Predictions of a model fitted to DFT for known or invented materials

According to ML-r2SCAN+rVV10, the (1-10) surface of strontium magnesium hydride (Sr3MgH8) (space group P1) has a surface energy of 0.6 J/m². At the ML-r²SCAN level, the (210) surface of K-Ag-Au compound K2AgAu (space group Amm2) shows a surface energy of 0.3 J/m². At the ML-PBEsol level, the (10-10) surface of tantalum gallium silicide (Ta4GaSi3) (space group P6_3/mmc) shows a surface energy of 2.2 J/m². At the ML-r²SCAN level, LiCaAl4SbO10(130) (space group Cmcm) shows a surface energy of 1.4 J/m².